1L-MoS2 on a VN(100) electrode by ML-r2SCAN+rVV10 -> work per unit area to rigidly separate the interface 0.7 J m⁻²
Rb2LiBF6 in Fm-3m by ML-r²SCAN -> ΔEf -3.2 eV/atom
Ag2CdGeTe3Se in No. 8, H at an interstitial site, in the growth that favours it most by ML-r2SCAN+rVV10 with HSE06 band edges (remark: further charges may be stable) -> formation energy (EF = Eg/2) 1.5 eV
KAsW3O12 in No. 57, (120) face by ML-r2SCAN+rVV10 -> E_vac − E_VBM 7.4 eV